Machine-learning estimates, not calculations

Iron substituting for germanium next to silicon on the germanium site in argutite (GeO2) was studied in ML-estimated HSE06 (remark: shallow levels aren't counted), where its transition level above valence band (+1/0) equals 0.76 eV.
The Be_Zr substitutional defect adjacent to substitutional Al on the Zr site in HfZrO4 (space group Pc) (an ordered alloy) was studied in ML-predicted HSE06 (remark: shallow levels aren't counted), where its position of the +1/0 level above the VBM equals 0.82 eV.
Within ML-predicted HSE06, a complex of a vacancy left by a missing Si atom and a single P atom replacing N at nearest-neighbour separation in beta-Si3N4 (space group P63/m) (remark: shallow levels aren't counted) is found to have a location of ε(+3/+2) above the valence band edge of 0.65 eV.
Within ML-predicted HSE06, As replacing a Ca atom paired with Zn replacing a Ca atom in fluorite CaF2 (remark: shallow levels aren't counted) is found to have a transition level above valence band (+2/+1) of 2.42 eV.
Within surrogate HSE06, the Bi_Ge-Fe_i pair in diamond-cubic Ge (space group Fd-3m) (remark: shallow levels aren't counted) is found to have a (+2/+1) level measured from the valence band maximum of 0.18 eV.
Within surrogate HSE06, the Mg-on-Si substitution and the Si_C substitutional defect side by side in 4H-SiC (remark: shallow levels aren't counted) is found to have a -1/-2 thermodynamic level (from VBM) of 2.17 eV.
F at a site normally held by Se with C on the Se sublattice as its nearest neighbour in zinc-blende ZnSe was studied in estimated HSE06 (remark: shallow levels aren't counted), where its ε(0/-1) referenced to the valence band edge equals 0.71 eV.
Within ML-predicted HSE06, the 1NN complex of substitutional Hf on the Zr site with Se occupying one O site in monoclinic ZrO2 (remark: shallow levels aren't counted) is found to have a position of the +5/+4 level above the VBM of 0.19 eV.